Estimates for ideal, clean interfaces

[surrogate r2SCAN+rVV10] Cmcm TaB(010) on P4/mcc NbTe4(100): work of separation (WoS) = 2.54 J/m²
[surrogate r2SCAN+rVV10] Fd-3m LiGa(100) on Fm-3m Al(100): work of separation (WoS) = 1.49 J/m²
[surrogate r2SCAN+rVV10] Ti2C(111) (Fd-3m)/BiTi8O7(010) (Cmmm): work of separation (WoS) = 3.39 J/m²
[surrogate r2SCAN+rVV10] ZrSiS(001) (P4/nmm)/SmRh(100) (Pm-3m): work of separation (WoS) = 2.51 J/m²
[surrogate r2SCAN+rVV10] TbHg(111) (Pm-3m)/HfB2(11-20) (P6/mmm): work of separation (WoS) = 3.25 J/m²
[surrogate r2SCAN+rVV10] Cu(111) in contact with Al-terminated Ti2AlN(0001) (remark: this method has passed no lab check, and failed one on pairs that react): interfacial cleavage energy = 3.3 J/m²
[surrogate r2SCAN+rVV10] ZrTe(10-10) (P-6m2)/Bi2O2Te(101) (I4/mmm) (remark: this method failed a lab check: work of separation): work of separation (WoS) = 0.34 J/m²
[surrogate r2SCAN+rVV10] ZnO(11-20) (P63mc)/TlCl(100) (Pm-3m): work of separation (WoS) = 0.47 J/m²
[surrogate r2SCAN+rVV10] Pm-3n W(100) on Fm-3m Ca(100): work of separation (WoS) = 2.53 J/m²
[surrogate r2SCAN+rVV10] Zr(10-11) (P63/mmc)/LiC(101) (Immm) (remark: this method failed a lab check: work of separation): work of separation (WoS) = 2.23 J/m²
[surrogate r2SCAN+rVV10] BeAl2O4(010) (Pnma)/Rb2CaH4(001) (I4/mmm): work of separation (WoS) = 0.99 J/m²
[surrogate r2SCAN+rVV10] K(110) in contact with VN(001) (remark: this method has passed no lab check, and failed one on pairs that react): interfacial cleavage energy = 0.66 J/m²
[surrogate r2SCAN+rVV10] MgPd(110) (Pm-3m)/LaTaO4(100) (P21/c) (remark: this method failed a lab check: work of separation): work of separation (WoS) = 1.04 J/m²
[surrogate r2SCAN+rVV10] I4/mcm CuAl2(211) on P63/mmc Ta2GaC(0001): work of separation (WoS) = 4.07 J/m²
[surrogate r2SCAN+rVV10] VB(010) (Cmcm)/TbAs(100) (Fm-3m): work of separation (WoS) = 3.13 J/m²
[surrogate r2SCAN+rVV10] ThP(100) (Fm-3m)/Cu2ZnSnSe4(100) (I-4) (remark: this method failed a lab check: work of separation): work of separation (WoS) = 1.39 J/m²
[surrogate r2SCAN+rVV10] RuGa2(001) (Fddd)/InSe(0001) (R3m): work of separation (WoS) = 0.67 J/m²
[surrogate r2SCAN+rVV10] PtGe2(110) (Pnnm)/TiSe2(0001) (P-3m1): work of separation (WoS) = 0.45 J/m²
[surrogate r2SCAN+rVV10] P63mc GaN(11-20) on I-42d CaGeN2(001): work of separation (WoS) = 3.11 J/m²
[surrogate r2SCAN+rVV10] Ni(111) in contact with W5Si3(101) (remark: this method has passed no lab check, and failed one on pairs that react): interfacial cleavage energy = 4.36 J/m²
[surrogate r2SCAN+rVV10] Zr3AlN(010) (Cmcm)/Ca2SnO4(010) (Pbam) (remark: this method failed a lab check: work of separation): work of separation (WoS) = 4.5 J/m²
[surrogate r2SCAN+rVV10] Tl(0001) on LaOCl(001) (matlockite structure) (remark: this method failed a lab check: a work of adhesion's change between two substrates): interfacial cleavage energy = 0.34 J/m²
[surrogate r2SCAN+rVV10] ZrO2(001) (P42/nmc)/Ag2O3(010) (Fdd2): work of separation (WoS) = 1.96 J/m²
[surrogate r2SCAN+rVV10] Pnnm PtGe2(010) on P-62m TaN(10-10): work of separation (WoS) = 2.67 J/m²